ordered TaTi4Si0.5Sn0.5C2 [P-42m, tetragonal]
functional: ML-r²SCAN
interband contribution to ε2 at 0.5 eV: 52

Rb2Pa3I8 [C2/m]
functional: ML-r²SCAN+rVV10
formation energy per atom including spin-orbit coupling: -1.14 eV per atom